Estimates from a network trained on simulations for real and hypothetical materials:

triclinic SrSn$_{2}$PbWO$_{9}$ in P1, No. 1 was studied in ML-DFT-HSE06, where its estimated band gap E$_{g}$ equals 3.66 eV.
Within ML-r2SCAN+rVV10, the orthorhombic CaSnO$_{3}$ (010)/cubic In$_{2}$O$_{3}$ (100) interface (remark: this method failed a lab check) is found to have an interfacial work of separation of 1.94 J/m².
Within ML-r2SCAN on a learned potential's paths, W vacancy diffusion in orthorhombic ScWMn in Imma, No. 74 (path: the easiest) is found to have a migration barrier of 1.81 eV.
Within ML-r2SCAN+rVV10 with HSE06 band edges, Te on Bi's site in Bi2Se3 in Pnma (remark: further charges may be stable) is found to have a donor level (1+/0) above E$_{v}$ of 1.20 eV.
Within ML-r2SCAN with HSE06 band edges, O on Ir's site in SrIrO4 in P-1 (in the growth that favours it most) (remark: further charges may be stable) is found to have a defect formation energy E^f for a mid-gap Fermi level of 3.60 eV.
Within ML-r2SCAN+rVV10, amorphous Se-Ge-Sb-Si (26 at.% Ge, 10 at.% Sb and 4 at.% Si, balance Se) (remark: a learned potential made the glass) is found to have a formation energy per atom (E$_{form}$) of -0.20 eV atom⁻¹.
The (10-11) surface of K2Zr6S9 in P-31m was studied in ML-DFT-r2SCAN, where its surface formation energy equals 0.55 J/m².
Within ML-r2SCAN+rVV10, the monoclinic CuAl (001)/α-Ge$_{3}$N$_{4}$ (10-10) interface (remark: this method failed a lab check) is found to have an interfacial work of separation of 2.77 J/m².
Within ML-DFT-r2SCAN, tetragonal Ca$_{21}$V$_{2}$Fe$_{15}$Pd$_{7}$N$_{17}$ in P-4m2, No. 115 is found to have a shear modulus of elasticity of 51 GPa.
GaTe monolayer/WSi$_{2}$ (110) was studied in ML-r2SCAN+rVV10, where its ideal work of separation (unrelaxed) equals 0.87 J/m².
amorphous Fe61Al39 oxynitride with 20% N was studied in ML-r2SCAN with HSE06's shift (remark: a learned potential made the glass; this method failed a lab check), where its estimated E$_{g}$ (Tauc) equals 3.68 eV.
tetragonal Pt$_{3}$SeS$_{2}$ in P4$_{2}$/mmc, No. 131 was studied in ML-DFT-HSE06, where its formation energy equals -0.55 eV atom⁻¹.
Within ML-DFT-HSE06, monoclinic KAgZnSiO$_{4}$ in Pc, No. 7 is found to have a formation energy of -1.87 eV atom⁻¹.
cubic Cs$_{2}$LiAs$_{3}$O$_{9}$ in P2$_{1}$3, No. 198 was studied in ML-DFT-r2SCAN, where its ε$_{elec}$ from r2SCAN equals 2.54.
Ir(111) on CaTiO3(001) (orthorhombic perovskite structure) was studied in ML-r2SCAN+rVV10 with HSE06 band edges, where its electron Schottky barrier equals 0.57 eV.
the orthorhombic La$_{4}$AuGe$_{3}$ (001) surface in Pmm2, No. 25 was studied in ML-DFT-r2SCAN, where its surface formation energy equals 0.59 J/m².